Machine-learning estimates for real and hypothetical materials (not simulated directly).

crystal & method & remark & formation energy E$_{f}$ [eV/atom] \\
\hline
amorphous Al–Sb–Te–Se (16 at.% Al, 11 at.% Sb, 21 at.% Te and 52 at.% Se) & ML-r2SCAN+rVV10 & a learned potential made the glass & -0.34 \\
amorphous Fe–Hf–Cr (82 at.% Fe, 13 at.% Hf and 5 at.% Cr) & ML-r2SCAN meta-GGA & a learned potential made the glass & 0.12 \\